Machine-learning estimates, not calculations

| formula | method | work of separation [J/m²] |
|---|---|---|
| Pm-3m ZrRh3(100) on Pm-3m NbRh3(110) | ML-r2SCAN+rVV10 | 5.2 |
| Ir (111) grown on AlB<sub>2</sub> (0001) | ML-r2SCAN+rVV10 | 5.3 |